* MnZn8Ga2Ag2Au6 (Fm-3m): ML-r²SCAN formation energy with SOC -0.16 eV atom⁻¹
* cubic SrAl$_{4}$Sb$_{12}$ (strontium aluminum antimonide) (Im$\bar{3}$, #204): ML-r²SCAN formation energy with SOC -0.18 eV atom⁻¹
* orthorhombic Nb-Ni-Pd compound NbNi$_{2}$Pd$_{3}$ (Cmmm, #65): ML-r²SCAN formation energy with SOC -0.22 eV atom⁻¹
* Sr5Si2Bi6 (R-3m): ML-r2SCAN+rVV10 formation energy with SOC -0.67 eV atom⁻¹
* orthorhombic La-Co-Sn compound La$_{2}$CoSn (Pnma, #62): ML-r²SCAN formation energy with SOC -0.47 eV atom⁻¹
* BaSr3Mo24Se32 (P-6m2): ML-r2SCAN+rVV10 formation energy with SOC -0.83 eV atom⁻¹
* rhombohedral Hf-Bi-Ta compound Hf$_{3}$Bi$_{8}$Ta (R3m, #160): ML-r²SCAN formation energy with SOC -0.06 eV atom⁻¹
* orthorhombic Lu-Cu-Sn compound LuCuSn$_{4}$ (Cmmm, #65): ML-r²SCAN formation energy with SOC -0.17 eV atom⁻¹
* triclinic Hf$_{6}$Ta$_{4}$Ti$_{3}$Co$_{2}$As$_{12}$Rh$_{6}$ (P1, #1): ML-r²SCAN formation energy with SOC -0.87 eV atom⁻¹
* In4IrBi4 (No. 87): ML-r2SCAN+rVV10 formation energy with SOC 0.02 eV atom⁻¹
* monoclinic CuMn$_{3}$(PO$_{4}$)$_{4}$ (Pm, #6): ML-r2SCAN+U formation energy with SOC -2.17 eV atom⁻¹
* orthorhombic Y$_{3}$IrPt$_{2}$In$_{2}$Sn (Amm2, #38): ML-r²SCAN formation energy with SOC -1.03 eV atom⁻¹
* YMgZnSn2 (I-4m2): ML-r²SCAN formation energy with SOC -0.35 eV atom⁻¹
* monoclinic Pd$_{2}$NiTe$_{6}$ (palladium nickel telluride) (C2/m, #12): ML-r2SCAN+rVV10 formation energy with SOC -0.26 eV atom⁻¹
* trigonal Hf-Pt-Zn compound HfPt$_{2}$Zn$_{3}$ (P$\bar{3}$m1, #164): ML-r²SCAN formation energy with SOC -0.63 eV atom⁻¹
* cubic V-Pt-Sn compound V$_{6}$PtSn (Pm$\bar{3}$, #200): ML-r²SCAN formation energy with SOC -0.26 eV atom⁻¹